# Predictions of a model fitted to DFT for real and hypothetical materials (not simulated directly)

When a-Si₂₈Sb₁₄Te₅₈ is calculated with ML-r2SCAN+D3 (remark: a learned potential made the glass), the formation energy is 0.01 eV/atom.

We ran ML-r2SCAN+U+rVV10 and HSE06 on Li₂NiBr₄ (#65) and found that its static permittivity is 8.5.

When MgZnSn (F-43m) is calculated with ML-r2SCAN, the predicted band gap is 0.00 eV.

When Mn on Cd's site in Cd2SnSiAs4 (I-4) is calculated with ML-r2SCAN+rVV10 with HSE06 band edges (remark: further charges may be stable), the transition level above valence band (+1/0) is 0.01 eV.

When Ca2B6O11 (P4bm) is calculated with ML-r2SCAN, the mean electron mass is 0.76 m_e.

When Bi4O7 (Cmcm) is calculated with ML-r2SCAN+rVV10, without spin-orbit coupling, over all directions, the mean electron mass is 1.29 m_e.

We ran an ML model of the study of a defect (r2SCAN, against HSE06's band edges) on Sb on Ge's site in BeGeAsP (Cc) (remark: further charges may be stable) and found that its defect's formation energy in mid-gap, under the growth that favours it is 1.10 eV.

When amorphous Ge43Ga7Si7Sb43 is calculated with ML-r2SCAN+D3 (remark: a learned potential made the glass), the formation energy is -0.06 eV/atom.

We ran ML-HSE06 on MnCrW₃(AsO₄)₆ (#1) and found that its predicted band gap is 2.26 eV.

When the indium arsenide–Al₀.₅Ga₀.₅As heterointerface grown on InP(001) is calculated with ML-HSE06+SOC (remark: this method failed a lab check), the electron barrier from the first layer into the second is 0.88 eV.

We ran an ML model of a learned potential on amorphous Si44Al36Sc13Ti7 oxide and found that its density is 2.63 g/cm³.

When a-Sc₀.₈₈B₀.₁₂O₁.₀₃₆N₀.₃₀₉ is calculated with ML-r2SCAN (remark: a learned potential made the glass), the static dielectric constant is 20.2.

We ran ML-r2SCAN on CeCuOS (#129) and found that its mean electron mass is 1.33 m_e.

We ran ML-r2SCAN on a neutral missing P atom in Sc₃P₂S (#164) (under phosphorus-rich conditions) and found that its defect formation energy is 3.91 eV.

When LuY₃Si₄ (#8) is calculated with ML-r2SCAN, the energy of formation is -0.86 eV/atom.

When ZnBAsS (Pmn21) is calculated with ML-r2SCAN, the shear modulus is 68 GPa.